Machine-learning estimates, not calculations

Compound	Symmetry	System	Method	Remark	Result
ZrSiO4	I41/amd	nearest-neighbor pair of a copper interstitial and scandium substituting for silicon	estimated HSE06	-	association energy for Sc_Si(-1) + Cu_i(+1) → Sc_Si–Cu_i(0) 0.72 eV
4H-SiC	-	C self-interstitial complexed with a vanadium interstitial defect	estimated HSE	shallow levels aren't counted	trap level Et − Ev (0/+1) 2.11 eV
wurtzite ZnO	P63mc	nearest-neighbour configuration of an interstitial N atom and Al occupying one Zn site	ML-HSE06	shallow levels aren't counted	ε(+1/0) referenced to the valence band edge 0.99 eV
rock-salt MgO	-	complex of a single Li atom replacing Mg and one Ag atom in place of a host Mg atom at nearest-neighbour separation	ML-estimated HSE06	shallow levels aren't counted	transition level below conduction band (-1/-2) 3.71 eV
HfO2	Pca21	C_O-Lu_Hf pair	ML-estimated HSE06	shallow levels aren't counted	transition level above valence band (0/-1) 3.34 eV
ZnSe	F-43m	W on the Zn site paired with a Zn vacancy in the +2 charge state, zinc-blende	surrogate HSE06	-	kinetic barrier to long-range diffusion 1.96 eV
corundum (Al2O3)	-	nearest-neighbour configuration of the Sc_Al substitutional defect and W at a site normally held by Al	estimated HSE06	shallow levels aren't counted	transition level above valence band (+2/+1) 3.38 eV
hexagonal La2O3	-	missing O atom beside Zn in place of one La atom	ML-predicted HSE06	shallow levels aren't counted	energy of the -2/-3 transition below the conduction band bottom 0.49 eV